{"compound": "cubic Mo4GaSe8", "space_group": "P213", "system": "v_Se", "method": "ML-HSE06", "remark": "further charges may be stable", "(-1/0) acceptor level above the valence band [eV]": 1.0}
{"compound": "Sr6CaIr(BO3)6", "space_group": "R-3", "system": "Fe on Ir's site", "method": "ML-HSE06", "remark": "further charges may be stable", "(-1/0) acceptor level above the valence band [eV]": 1.2}
{"compound": "monoclinic GeSeTe", "space_group": "P21/c", "system": "Ga_Ge", "method": "ML-DD-RSH-CAM", "remark": "further charges may be stable", "(-1/0) acceptor level above the valence band [eV]": 0.3}
{"compound": "monoclinic Ga2Se3", "space_group": "Cc", "system": "Ag_Ga", "method": "ML-HSE06", "remark": "further charges may be stable", "(-1/0) acceptor level above the valence band [eV]": 0.4}
{"compound": "monoclinic Mo3Bi2O12", "space_group": "P21/c", "system": "Mn_Mo", "method": "ML-HSE06", "remark": "further charges may be stable", "(-1/0) acceptor level above the valence band [eV]": 1.3}
{"compound": "monoclinic GePSe", "space_group": "C2/m", "system": "v_Se", "method": "ML-r2SCAN+rVV10 with HSE06 band edges", "remark": "further charges may be stable", "(-1/0) acceptor level above the valence band [eV]": 0.9}
{"compound": "Ba4Ca4Fe3AuN7", "space_group": "Cmcm", "system": "N-on-Au antisite defect", "method": "ML-DD-RSH-CAM", "remark": "further charges may be stable", "(-1/0) acceptor level above the valence band [eV]": 1.3}
{"compound": "rhombohedral InCdAsS", "space_group": "R3m", "system": "Co_As", "method": "ML-DD-RSH-CAM", "remark": "further charges may be stable", "(-1/0) acceptor level above the valence band [eV]": 0.4}
{"compound": "orthorhombic CaScO4B", "space_group": "Ccc2", "system": "Li_Ca", "method": "ML-r2SCAN with HSE06 band edges", "remark": "further charges may be stable", "(-1/0) acceptor level above the valence band [eV]": 1.5}
{"compound": "BaMoO4", "space_group": "I41/a", "system": "Cl on O's site", "method": "ML-HSE06", "remark": "further charges may be stable", "(-1/0) acceptor level above the valence band [eV]": 5.1}
{"compound": "hexagonal WS2", "space_group": "P63/mmc", "system": "Ni_W", "method": "ML-r²SCAN", "remark": "further charges may be stable", "(-1/0) acceptor level above the valence band [eV]": 0.6}
{"compound": "cubic AlNiHfLi", "space_group": "F-43m", "system": "v_Hf", "method": "ML-HSE06", "remark": "further charges may be stable", "(-1/0) acceptor level above the valence band [eV]": 0.3}
{"compound": "tetragonal Cu2AgPS4", "space_group": "I-42m", "system": "Cu_P", "method": "ML-r2SCAN with HSE06 band edges", "remark": "further charges may be stable", "(-1/0) acceptor level above the valence band [eV]": 0.8}
{"compound": "monoclinic HfCu2Se3", "space_group": "C2/m", "system": "N_Se", "method": "ML-HSE06", "remark": "further charges may be stable", "(-1/0) acceptor level above the valence band [eV]": 0.0}
{"compound": "orthorhombic SnBa3P4", "space_group": "C2221", "system": "v_Ba", "method": "ML-r2SCAN+rVV10 with HSE06 band edges", "remark": "further charges may be stable", "(-1/0) acceptor level above the valence band [eV]": 0.3}
{"compound": "AcNbO4", "space_group": "P2/c", "system": "Nb on Ac's site", "method": "ML-HSE06", "remark": "further charges may be stable", "(-1/0) acceptor level above the valence band [eV]": 4.5}
{"compound": "tetragonal LaPS4", "space_group": "I41/acd", "system": "Zr_La", "method": "ML-r2SCAN+rVV10 with HSE06 band edges", "remark": "further charges may be stable", "(-1/0) acceptor level above the valence band [eV]": 2.8}
{"compound": "monoclinic Be2ZnSe3", "space_group": "Cc", "system": "Li_Be", "method": "ML-r2SCAN with HSE06 band edges", "remark": "further charges may be stable", "(-1/0) acceptor level above the valence band [eV]": 0.2}
{"compound": "triclinic Y2BaSi2O7F2", "space_group": "P-1", "system": "Zn_O", "method": "ML-HSE06", "remark": "further charges may be stable", "(-1/0) acceptor level above the valence band [eV]": 5.0}
{"compound": "monoclinic NiZnP2S6", "space_group": "Cc", "system": "v_Zn", "method": "ML-r2SCAN+rVV10 with HSE06 band edges", "remark": "further charges may be stable", "(-1/0) acceptor level above the valence band [eV]": 0.9}
{"compound": "orthorhombic InPO4", "space_group": "Cmcm", "system": "v_O", "method": "ML-HSE06", "remark": "further charges may be stable", "(-1/0) acceptor level above the valence band [eV]": 4.4}
{"compound": "CdZn3Te4", "space_group": "P-43m", "system": "Co on Zn's site", "method": "ML-HSE06", "remark": "further charges may be stable", "(-1/0) acceptor level above the valence band [eV]": 1.5}
{"compound": "BaSe", "space_group": "Fm-3m", "system": "C on Se's site", "method": "ML-DD-RSH-CAM", "remark": "further charges may be stable", "(-1/0) acceptor level above the valence band [eV]": 2.8}
{"compound": "BaF2", "space_group": "Fm-3m", "system": "Sb on F's site", "method": "ML-r2SCAN with HSE06 band edges", "remark": "further charges may be stable", "(-1/0) acceptor level above the valence band [eV]": 5.6}